Estimates from a network trained on simulations for materials that may not exist.

[ML-r2SCAN] KCa₂Re₂H₁₉ (space group P6₃/mmc): electron density of states mass = 3.9 m_e
[ML-r2SCAN+rVV10] YIn₂GaS₆ (space group C2/c): electron density of states mass = 0.65 m_e
[ML-r2SCAN] Fr4W3Te4O17 (space group C2/m): electron density of states mass = 4.2 m_e
[ML-r2SCAN] CdHI (space group P2): electron density of states mass = 0.44 m_e